# Approximate values from a learned model for real and hypothetical materials (not first-principles results)

ML-r2SCAN run on MgO-Ta2O5-Al2O3 glass (molar ratio 66.7:19.3:14) (remark: a learned potential made the glass) finished: ΔE_f = -2.97 eV per atom
ML-r2SCAN run on amorphous Si82Ta11Ti7 oxide (remark: a learned potential made the glass) finished: ΔE_f = -2.94 eV per atom
ML-r2SCAN+D3 run on amorphous Si24S54Se22 (remark: a learned potential made the glass) finished: ΔE_f = -0.40 eV per atom
ML-r2SCAN+D3 run on Se52Te34Ge14 glass (remark: a learned potential made the glass) finished: ΔE_f = -0.02 eV per atom
ML-r2SCAN run on Y0.5Si0.42Al0.08O1.18N0.35 glass (remark: a learned potential made the glass) finished: ΔE_f = -2.93 eV per atom
ML-r2SCAN+D3 run on Se56Ga20Si18As6 glass (remark: a learned potential made the glass) finished: ΔE_f = -0.44 eV per atom
ML-r2SCAN+D3 run on Se37Si27As23S13 glass (remark: a learned potential made the glass) finished: ΔE_f = -0.28 eV per atom
ML-r2SCAN run on amorphous Mg58Si29Ta13 oxide (remark: a learned potential made the glass) finished: ΔE_f = -2.94 eV per atom
ML-r2SCAN run on La2O3-SiO2-Al2O3-Sc2O3 glass (molar ratio 33.1:52.9:8.1:5.9) (remark: a learned potential made the glass) finished: ΔE_f = -3.42 eV per atom
ML-r2SCAN run on Ge0.76Sc0.24O1.06N0.55 glass (remark: a learned potential made the glass) finished: ΔE_f = -1.83 eV per atom
ML-r2SCAN+D3 run on S27Si26Se26Ge21 glass (remark: a learned potential made the glass) finished: ΔE_f = -0.29 eV per atom
ML-r2SCAN run on Ta2O5-SiO2-Sc2O3 glass (molar ratio 49.2:38.7:12.1) (remark: a learned potential made the glass) finished: ΔE_f = -3.02 eV per atom
ML-r2SCAN+D3 run on Te79As21 glass (remark: a learned potential made the glass) finished: ΔE_f = 0.12 eV per atom
ML-r2SCAN run on amorphous Si57Y27Ti16 oxide (remark: a learned potential made the glass) finished: ΔE_f = -3.19 eV per atom
ML-r2SCAN run on GaO1.04N0.31 glass (remark: a learned potential made the glass) finished: ΔE_f = -1.86 eV per atom
ML-r2SCAN+D3 run on S50Sb33Si17 glass (remark: a learned potential made the glass) finished: ΔE_f = -0.37 eV per atom
ML-r2SCAN run on SiO2-Y2O3-Sc2O3 glass (molar ratio 70.1:26.6:3.2) (remark: a learned potential made the glass) finished: ΔE_f = -3.33 eV per atom
ML-r2SCAN run on Ta2O5-SiO2 glass (molar ratio 35.1:64.9) (remark: a learned potential made the glass) finished: ΔE_f = -2.93 eV per atom
ML-r2SCAN run on amorphous As94Ti6 oxide (remark: a learned potential made the glass) finished: ΔE_f = -1.85 eV per atom
ML-r2SCAN run on Si0.84Ta0.16O1.87N0.14 glass (remark: a learned potential made the glass) finished: ΔE_f = -2.75 eV per atom
ML-r2SCAN run on Si0.69Y0.13Al0.1Ti0.08O1.75N0.09 glass (remark: a learned potential made the glass) finished: ΔE_f = -2.95 eV per atom
ML-r2SCAN+D3 run on Se61Sb18Te14Si7 glass (remark: a learned potential made the glass) finished: ΔE_f = -0.13 eV per atom
ML-r2SCAN run on Al2O3-La2O3-TiO2 glass (molar ratio 54.8:19.1:26.1) (remark: a learned potential made the glass) finished: ΔE_f = -3.29 eV per atom
ML-r2SCAN run on SiO2-Y2O3 glass (molar ratio 83.7:16.3) (remark: a learned potential made the glass) finished: ΔE_f = -3.15 eV per atom